Formula	Space group	Functional	Volumetric mass density [g/cm3]
Pd16GaBi7	I4/mmm, no. 139	ML-r2SCAN	12.0